Predictions of a model fitted to DFT for known or invented materials (not simulated directly).

With ML-DFT (r2SCAN), we obtain for Pt8PdCo2 [C2/m] an E_form of -0.08 eV atom⁻¹.
Calculations on amorphous Lu46Se37Ti17 oxide with ML-r2SCAN+rVV10 (remark: a learned potential made the glass) yield a tensile modulus of 76 GPa.
Calculations on MoRh3 on β-Ga2O3 (-201) with ML-DFT (r2SCAN) yield an interface energy per unit area of 2.20 J/m².
With ML-DFT (r2SCAN), we obtain for iron-molybdenum-chromium-scandium glass (75 at.% Fe, 11 at.% Mo, 8 at.% Cr and 6 at.% Sc) (remark: a learned potential made the glass; the modulus is about 15% above a fully relaxed glass's) a tensile modulus of 129 GPa.
With ML-hybrid DFT (HSE06), we obtain for Li in an interstitial position (Li_i) in SnBaS3 [Pnma] (remark: further charges may be stable) a (+/0) level relative to the valence band maximum of 1.69 eV.
Calculations on PdTaSi [Pnma] with ML-r2SCAN, quasi-harmonic to first order yield a mean linear thermal expansion coefficient at room temperature from r2SCAN of 7.8 ppm/K.
With ML-DFT (r2SCAN), we obtain for a neutral Sc vacancy defect (Vac_Sc) in Bi3Sc4P [Cmmm] (in the scandium-rich limit) a formation energy of 3.23 eV.
With ML-DFT (r2SCAN), we obtain for RhCeSi3 [I4mm] a bare plasma frequency ωpl of 2.68 eV.
With ML-r2SCAN+rVV10 with HSE06 band edges, we obtain for scandium trialuminide (111) bonded to fluorite-structured cadmium fluoride (111) an n-type Schottky barrier height of 0.08 eV.
With ML-r2SCAN, quasi-harmonic to first order, we obtain for LaGa2P2 [P-3m1] a mean linear thermal expansion coefficient at room temperature from r2SCAN of 11.1 ppm/K.
Calculations on hafnium (0001) bonded to γ-LiAlO2-structured lithium aluminate (100) with ML-r2SCAN+rVV10 with HSE06 band edges yield an n-type Schottky barrier height of 1.78 eV.
With ML-HSE06+SOC, we obtain for Al0.75Ga0.25P0.8125Sb0.1875/Si0.875Ge0.125 on In0.25Ga0.75As(110) (remark: this method failed a lab check) a barrier height for electrons going from the first layer to the second layer of -0.37 eV.